# Neural-network predictions for possibly hypothetical materials

Be₃ZnTe₄ (space group P-43m)
functional: ML-r2SCAN
electronic contribution to the dielectric constant: 7.06

Na7CaTaGeO9 (space group I-4)
functional: ML-r2SCAN
electronic part of the relative permittivity at the r²SCAN level: 2.76